B$_2$TiO$_5$ [No. 62], substitutional Hg impurity at the B site, optimal growth conditions for forming the defect by ML-r²SCAN with HSE06 band edges (remark: further charges may be stable) → formation energy (E$_F$ = E$_g$/2) 3.60 eV
AgAuF4 [C2/c], O on F's site, in the growth that favours it most by ML-r²SCAN with HSE06 band edges (remark: further charges may be stable) → formation energy (E$_F$ = E$_g$/2) 1.45 eV
Te [P3121], interstitial H by an ML model of the study of a defect (r²SCAN+rVV10, against HSE06's band edges) (remark: further charges may be stable) → ΔH$_f$ of the defect at E$_F$ = E$_{VBM}$ + E$_g$/2 in its most favorable growth limit 1.69 eV
scheelite CaWO$_4$, Ca antisite on the W site, optimal growth conditions for forming the defect by ML-r²SCAN with HSE06 band edges (remark: further charges may be stable) → formation energy (E$_F$ = E$_g$/2) 3.66 eV
Cu$_2$ZnGeSe$_2$S$_2$ [No. 31], substitutional Mg impurity at the Cu site, optimal growth conditions for forming the defect by ML-r²SCAN with HSE06 band edges (remark: further charges may be stable) → formation energy (E$_F$ = E$_g$/2) 0.83 eV
Ti$_3$V$_2$O$_{11}$ [No. 5], substitutional Fe impurity at the Ti site, optimal growth conditions for forming the defect by ML-r²SCAN with HSE06 band edges (remark: further charges may be stable) → formation energy (E$_F$ = E$_g$/2) 0.90 eV
ZnBeO$_2$ [No. 92], N in an interstitial position by an ML model of the study of a defect (r²SCAN, against HSE06's band edges) (remark: further charges may be stable) → ΔH$_f$ of the defect at E$_F$ = E$_{VBM}$ + E$_g$/2 in its most favorable growth limit 5.52 eV
ScAs [P63mc], Sn on Sc's site, in the growth that favours it most by ML-r²SCAN+rVV10 with HSE06 band edges (remark: further charges may be stable) → formation energy (E$_F$ = E$_g$/2) 0.77 eV
CaAl$_2$O(BO$_3$)$_2$ [No. 167], substitutional Si impurity at the Al site, optimal growth conditions for forming the defect by ML-r²SCAN with HSE06 band edges (remark: further charges may be stable) → formation energy (E$_F$ = E$_g$/2) -0.07 eV
Tm$_2$S$_3$ [No. 11], substitutional Zr impurity at the Tm site by an ML model of the study of a defect (r²SCAN, against HSE06's band edges, with one trapped carrier's self-interaction removed) (remark: further charges may be stable) → ΔH$_f$ of the defect at E$_F$ = E$_{VBM}$ + E$_g$/2 in its most favorable growth limit -0.50 eV
celsian (BaAl$_2$Si$_2$O$_8$), In in an interstitial position, optimal growth conditions for forming the defect by ML-r²SCAN with HSE06 band edges (remark: further charges may be stable) → formation energy (E$_F$ = E$_g$/2) 1.86 eV
Tb$_3$CuSnS$_7$ [No. 173], substitutional Ho impurity at the Tb site, optimal growth conditions for forming the defect by ML-r²SCAN with HSE06 band edges (remark: further charges may be stable) → formation energy (E$_F$ = E$_g$/2) 0.10 eV
OsAs4 [P21/c], interstitial N by an ML model of the study of a defect (r²SCAN+rVV10, against HSE06's band edges) (remark: further charges may be stable) → ΔH$_f$ of the defect at E$_F$ = E$_{VBM}$ + E$_g$/2 in its most favorable growth limit 3.19 eV
La$_2$Si$_2$O$_7$ [No. 2], substitutional C impurity at the O site, optimal growth conditions for forming the defect by ML-r²SCAN with HSE06 band edges (remark: further charges may be stable) → formation energy (E$_F$ = E$_g$/2) 3.30 eV
CaH2 [Pnma], La on Ca's site, in the growth that favours it most by ML-r²SCAN with HSE06 band edges (remark: further charges may be stable) → formation energy (E$_F$ = E$_g$/2) -0.49 eV
Ca$_{11}$Al$_{14}$O$_{32}$ [No. 5], substitutional Si impurity at the Al site by an ML model of the study of a defect (r²SCAN, against HSE06's band edges) (remark: further charges may be stable) → ΔH$_f$ of the defect at E$_F$ = E$_{VBM}$ + E$_g$/2 in its most favorable growth limit -1.29 eV
Ba$_2$GaTaO$_6$ [No. 87], Ga antisite on the Ta site, optimal growth conditions for forming the defect by ML-r²SCAN with HSE06 band edges (remark: further charges may be stable) → formation energy (E$_F$ = E$_g$/2) -0.75 eV
Lu$_2$Ge$_2$O$_7$ [No. 12], substitutional Mg impurity at the Lu site by an ML model of the study of a defect (r²SCAN, against HSE06's band edges, with one trapped carrier's self-interaction removed) (remark: further charges may be stable) → ΔH$_f$ of the defect at E$_F$ = E$_{VBM}$ + E$_g$/2 in its most favorable growth limit 0.56 eV
Cs$_4$PbO$_3$ [No. 4], Pb self-interstitial, optimal growth conditions for forming the defect by ML-r²SCAN with HSE06 band edges (remark: further charges may be stable) → formation energy (E$_F$ = E$_g$/2) 2.60 eV
MgBeSn$_2$As$_4$ [No. 82], substitutional Si impurity at the As site, optimal growth conditions for forming the defect by ML-r²SCAN+rVV10 with HSE06 band edges (remark: further charges may be stable) → formation energy (E$_F$ = E$_g$/2) 1.54 eV
BaCa$_2$O$_3$ [No. 164], O self-interstitial, optimal growth conditions for forming the defect by ML-r²SCAN with HSE06 band edges (remark: further charges may be stable) → formation energy (E$_F$ = E$_g$/2) 1.46 eV
CdAlAsSe [R3m], Ho on Cd's site by an ML model of the study of a defect (r²SCAN+rVV10, against HSE06's band edges, with one trapped carrier's self-interaction removed) (remark: further charges may be stable) → ΔH$_f$ of the defect at E$_F$ = E$_{VBM}$ + E$_g$/2 in its most favorable growth limit 1.29 eV
AgScP$_2$Se$_6$ [No. 163], substitutional N impurity at the Se site, optimal growth conditions for forming the defect by ML-r²SCAN+rVV10 with HSE06 band edges (remark: further charges may be stable) → formation energy (E$_F$ = E$_g$/2) 1.34 eV
YZnPO [No. 166], substitutional vanadium impurity at the Zn site, optimal growth conditions for forming the defect by ML-r²SCAN with HSE06 band edges (remark: further charges may be stable) → formation energy (E$_F$ = E$_g$/2) 1.14 eV
MgZn3Se4 [I-42m], F on Se's site, in the growth that favours it most by ML-r²SCAN with HSE06 band edges (remark: further charges may be stable) → formation energy (E$_F$ = E$_g$/2) 1.51 eV
Li$_4$UO$_5$ [No. 87], substitutional Ge impurity at the Li site, optimal growth conditions for forming the defect by ML-r²SCAN with HSE06 band edges (remark: further charges may be stable) → formation energy (E$_F$ = E$_g$/2) 0.94 eV
ZrO$_2$ [No. 61], substitutional N impurity at the O site, optimal growth conditions for forming the defect by ML-r²SCAN with HSE06 band edges (remark: further charges may be stable) → formation energy (E$_F$ = E$_g$/2) 1.64 eV
Cu2InBSe4 [I-4], interstitial P, in the growth that favours it most by ML-r²SCAN with HSE06 band edges (remark: further charges may be stable) → formation energy (E$_F$ = E$_g$/2) 2.88 eV
KTlCdSe$_3$ [No. 9], Se antisite on the Tl site, optimal growth conditions for forming the defect by ML-r²SCAN with HSE06 band edges (remark: further charges may be stable) → formation energy (E$_F$ = E$_g$/2) 1.14 eV
Sr2CoMoO6 [I4/m], Fe on Co's site, in the growth that favours it most by ML-r²SCAN with HSE06 band edges (remark: further charges may be stable) → formation energy (E$_F$ = E$_g$/2) -0.25 eV
ordered Mg$_{0.125}$Zn$_{0.875}$O [No. 156], substitutional Ga impurity at the Mg site by an ML model of the study of a defect (r²SCAN, against HSE06's band edges) (remark: further charges may be stable) → ΔH$_f$ of the defect at E$_F$ = E$_{VBM}$ + E$_g$/2 in its most favorable growth limit -1.20 eV
AgRhSe$_2$ [No. 12], Ag self-interstitial, optimal growth conditions for forming the defect by ML-r²SCAN+rVV10 with HSE06 band edges (remark: further charges may be stable) → formation energy (E$_F$ = E$_g$/2) 0.90 eV